Output of a DFT surrogate

With ML-r2SCAN+rVV10, we obtain for amorphous Sn30Al29Zn23In18 oxide (remark: a learned potential made the glass) a density of 5.60 g/cc.
With ML-r2SCAN+rVV10, we obtain for amorphous Te/La-doped ZrO2 (14 cation % Te and 10 cation % La) (remark: a learned potential made the glass) a density of 5.56 g/cc.
With ML-r2SCAN+rVV10, we obtain for amorphous lanthanum silicon niobium germanium oxide (Si/(La+Si+Nb+Ge) = 0.29, Nb/(La+Si+Nb+Ge) = 0.25, Ge/(La+Si+Nb+Ge) = 0.16) (remark: a learned potential made the glass) a density of 4.54 g/cc.
With ML-r2SCAN+rVV10, we obtain for amorphous Ta51Si32Zr12Al5 oxide (remark: a learned potential made the glass) a density of 5.44 g/cc.
Calculations on amorphous As68In17Zn15 oxide with ML-r2SCAN+rVV10 (remark: a learned potential made the glass) yield a density of 4.75 g/cc.
With ML-r2SCAN+rVV10, we obtain for amorphous Zn52Sr48 oxide (remark: a learned potential made the glass) a density of 4.94 g/cc.
Calculations on amorphous In16.7Sn14.8Y5.6O63 with ML-r2SCAN+rVV10 (remark: a learned potential made the glass) yield a density of 6.52 g/cc.
With ML-r2SCAN+rVV10, we obtain for amorphous silicon-arsenic-tellurium-selenium (9 at.% Si, 19 at.% As, 34 at.% Te and 38 at.% Se) (remark: a learned potential made the glass) a density of 4.64 g/cc.
With ML-r2SCAN+rVV10, we obtain for amorphous tin-tellurium (63 at.% Sn and 37 at.% Te) (remark: a learned potential made the glass) a density of 6.05 g/cc.
Calculations on amorphous cobalt-titanium-boron (71 at.% Co, 14 at.% Ti and 15 at.% B) with ML-r²SCAN (remark: a learned potential made the glass) yield a density of 7.80 g/cc.
Calculations on amorphous In17Hf14.8Zr4.3O63.8 with ML-r2SCAN+rVV10 (remark: a learned potential made the glass) yield a density of 7.78 g/cc.
With ML-r2SCAN+rVV10, we obtain for amorphous Sn24In6.2Mg6.2O63.6 (remark: a learned potential made the glass) a density of 6.25 g/cc.
With ML-r²SCAN, we obtain for amorphous zirconium-copper (56 at.% Zr and 44 at.% Cu) (remark: a learned potential made the glass) a density of 7.26 g/cc.
With ML-r2SCAN+rVV10, we obtain for amorphous Si83Cr13Lu4 oxynitride with 39% N (remark: a learned potential made the glass) a density of 3.16 g/cc.
With ML-r2SCAN+rVV10, we obtain for amorphous Nb-doped TiO2 (20 cation % Nb) (remark: a learned potential made the glass) a density of 4.11 g/cc.
Calculations on amorphous aluminum-tungsten-niobium-boron (45 at.% Al, 21 at.% W, 19 at.% Nb and 15 at.% B) with ML-r²SCAN (remark: a learned potential made the glass) yield a density of 7.80 g/cc.
With ML-r2SCAN+rVV10, we obtain for amorphous Mo76Nb19Ta5 oxide (remark: a learned potential made the glass) a density of 4.58 g/cc.
With ML-r2SCAN+rVV10, we obtain for amorphous In68Sb23Hf9 oxide (remark: a learned potential made the glass) a density of 6.94 g/cc.
Calculations on amorphous Sb22Ge17As11Se50 with ML-r2SCAN+rVV10 (remark: a learned potential made the glass) yield a density of 4.90 g/cc.
Calculations on amorphous nickel-cobalt-boron-phosphorus (45 at.% Ni, 17 at.% Co, 19 at.% B and 19 at.% P) with ML-r²SCAN (remark: a learned potential made the glass) yield a density of 7.36 g/cc.
Calculations on amorphous Hf20.5W11O57.6N11 with ML-r2SCAN+rVV10 (remark: a learned potential made the glass) yield a density of 8.33 g/cc.
Calculations on amorphous Si36.9Al5.5O8.6N49 with ML-r2SCAN+rVV10 (remark: a learned potential made the glass) yield a density of 3.00 g/cc.
Calculations on amorphous indium-silicon-sulfur (14 at.% In, 30 at.% Si and 56 at.% S) with ML-r2SCAN+rVV10 (remark: a learned potential made the glass) yield a density of 2.72 g/cc.
With ML-r2SCAN+rVV10, we obtain for amorphous Ga82Sb18 oxynitride with 16% N (remark: a learned potential made the glass) a density of 5.44 g/cc.